Estimates from a network trained on simulations for materials that may not exist (not calculations):

cobalt-titanium-nickel amorphous alloy (77 at.% Co, 14 at.% Ti and 9 at.% Ni) by ML-DFT (r2SCAN) (remark: a learned potential made the glass; the modulus is about 15% above a fully relaxed glass's) → Young's modulus 152 GPa
iron-cobalt-zirconium amorphous alloy (74 at.% Fe, 19 at.% Co and 7 at.% Zr) by ML-DFT (r2SCAN) (remark: a learned potential made the glass; the modulus is about 15% above a fully relaxed glass's) → Young's modulus 144 GPa
a-Si₀.₇₈₄B₀.₂₁₆:H (49 at.% H, density 1.761 g/cm³) by ML-r²SCAN+rVV10 (remark: a learned potential made the glass) → Young's modulus 49 GPa
amorphous Zr69N31 by ML-DFT (r2SCAN) (remark: a learned potential made the glass; the modulus is about 15% above a fully relaxed glass's) → Young's modulus 143 GPa
a-Si₂₆.₆Ca₁₀.₆La₇.₁O₁₈.₄N₃₇.₃ by ML-r²SCAN+rVV10 (remark: a learned potential made the glass) → Young's modulus 124 GPa
a-La-Zr-Nb-Hf-O (cation ratio La:Zr:Nb:Hf = 33:31:21:15) by ML-r²SCAN+rVV10 (remark: a learned potential made the glass) → Young's modulus 104 GPa
amorphous Hf54Zr36Al10 oxynitride with 28% N by ML-r²SCAN+rVV10 (remark: a learned potential made the glass) → Young's modulus 156 GPa
a-Ta-Y-Zr-O (cation ratio Ta:Y:Zr = 51:37:12) by ML-r²SCAN+rVV10 (remark: a learned potential made the glass) → Young's modulus 108 GPa
a-Sn-P-In-Ga-O (cation ratio Sn:P:In:Ga = 39:28:21:12) by ML-r²SCAN+rVV10 (remark: a learned potential made the glass) → Young's modulus 91 GPa
amorphous B51Si44Fe5 oxide by ML-r²SCAN+rVV10 (remark: a learned potential made the glass) → Young's modulus 39 GPa
amorphous Sb29Se33S19Te19 by ML-r²SCAN+rVV10 (remark: a learned potential made the glass) → Young's modulus 20 GPa
iron-zirconium-cobalt-silicon amorphous alloy (56 at.% Fe, 12 at.% Zr, 5 at.% Co and 27 at.% Si) by ML-DFT (r2SCAN) (remark: a learned potential made the glass; the modulus is about 15% above a fully relaxed glass's) → Young's modulus 151 GPa